Compound  Symmetry  Method  Remark  net magnetization [μB per atom]
Li3Mo15Te19  P2_1/m  ML-r2SCAN  -  0.00
Rb6Te2O9  C2/c  ML-HSE06  -  0.00
SrMg2CdO4  R-3m  ML-r2SCAN  -  0.00
Ho2S3  R-3c  ML-r2SCAN+rVV10  4f moments left out  0.00
BaZrTe3  P63/mmc  ML-r2SCAN+rVV10  -  0.00
AlSn10Bi8As3  P4/mmm  ML-r2SCAN+rVV10  -  0.00
CuBe2FeO4  R3m  ML-r2SCAN+U  -  0.00
CdCaTi2O6  R3  ML-r2SCAN+U  -  0.00